Estimated by a model fitted to DFT

## monoclinic HfO₂ [P2₁/c], Fᵢ-Feᵢ
estimated HSE06 hybrid DFT results
remark: shallow levels aren't counted
transition level above valence band (+3/+2): 0.9 eV